ML estimates (not first-principles results)

GaCoBi2 in I-42d | ML-DFT (LDA) | modulus of rigidity: 23 GPa